# Learned estimates of DFT results for real and hypothetical materials

Mg₂SrP₂ (P3̄m1, #164), point defect P(Sr) by ML-HSE (remark: further charges may be stable) -> E(0/+1) - E_VBM 1.14 eV
CuInSeS (I212121), Fe on Cu's site by ML-r2SCAN with HSE06 band edges (remark: further charges may be stable) -> E(0/+1) - E_VBM 0.92 eV
BAsSe (P21/c), Se vacancy by ML-r2SCAN with HSE06 band edges (remark: further charges may be stable) -> E(0/+1) - E_VBM 0.28 eV
HoSbO₄ (C2/c, #15), point defect Sb(Ho) by ML-DD-RSH-CAM (remark: further charges may be stable; 4f levels left out) -> E(0/+1) - E_VBM 2.63 eV
Al₂₇P₂₆N (P1, #1), point defect Hᵢ by ML-DD-RSH-CAM (remark: further charges may be stable) -> E(0/+1) - E_VBM 1.68 eV
c-boron nitride, point defect Hᵢ by ML-HSE (remark: further charges may be stable) -> E(0/+1) - E_VBM 3.85 eV
ordered BeTe₀.₆S₀.₄ (I4̄m2, #119), point defect V(S) by ML-HSE (remark: further charges may be stable) -> E(0/+1) - E_VBM 1.47 eV
MoSeO (P6₃mc, #186), point defect Hᵢ by ML-HSE (remark: further charges may be stable) -> E(0/+1) - E_VBM 1.12 eV